Rough figures, taken from calculations and perturbed at random.

Within the approximate DFT (r2SCAN) approximation, the interface segregation energy with respect to a bulk-like site in Al₀.₂₅Ga₀.₇₅N for Se_N at the Al₀.₂₅Ga₀.₇₅N/GaN(0001) interface (2.85×10¹⁴ per cm²) takes the value -0.18 eV.
The maximum E_saddle among steps that move the dopant for V_Ca-mediated Sc_Ca diffusion in fluorite-type calcium difluoride (charge state -1), according to approximate hybrid DFT (HSE06), is 2.21 eV.
Approximate DFT (r2SCAN) | the F–La complex (F_O–La_Hf) in monoclinic hafnium zirconate (Pc, No. 7, an ordered alloy) | lowest total energy found for defects 4.74 Å apart minus that of the nearest pair in the 0 charge state | about 0.03 eV
The approximate HSE06 + SOC functional places the conduction band offset of In₀.₆₈₇₅Al₀.₃₁₂₅P with respect to In₀.₃₁₂₅Al₀.₆₈₇₅As for the Al₀.₆₈₇₅In₀.₃₁₂₅As/Al₀.₃₁₂₅In₀.₆₈₇₅P heterojunction, (001) orientation, at the in-plane lattice constant of In₀.₃₁₂₅Ga₀.₆₈₇₅As at -0.17 eV.
Approximate r2SCAN+rVV10 with HSE06 band edges conduction band offset of MoSTe with respect to Mo₀.₂₅W₀.₇₅Se₂ for MoSTe on Mo0.25W0.75Se2: about 0.36 eV.
Turning to Si-site vanadium neighboring a C self-interstitial in 4H-carborundum (P6₃mc, No. 186), the approximate DFT (r2SCAN) acceptor level (0/-) above E_v amounts to 1.86 eV.
[approximate r2SCAN with HSE06 band edges] The Schottky barrier height for electrons for Si(111) contacted by Ni₃Si, with Ti segregated at the interface (remark: this method failed its lab check) is 0.81 eV.
The approximate HSE06 + SOC prediction for the conduction band offset of Si₀.₄₀₆₂₅Ge₀.₅₉₃₇₅ with respect to Si₀.₈₁₂₅Ge₀.₁₈₇₅ of Si0.8125Ge0.1875/Si0.40625Ge0.59375 on Si(001) is 0.24 eV.
Result for PtSSe on Mo0.5W0.5S2 (remark: this method failed a lab check: barrier for holes), approximate r2SCAN+rVV10 with HSE06 band edges level, valence band offset of Mo₀.₅W₀.₅S₂ with respect to PtSSe: 0.3 eV.
For reference, the approximate r2SCAN+rVV10 with HSE06 band edges Schottky barrier height for electrons for cubic TaN(100) on BaMg₂Sb₂(101̄1) (remark: this method failed a lab check: a barrier's change between two metals on one substrate) is 0.01 eV.
Using approximate hybrid DFT (HSE06), we find that the binding energy of the complex (neutral pair from neutral constituents, positive = bound) for F on S's site next to N on S's site in 2H-MoS2 (P63/mmc) is 1.1 eV.
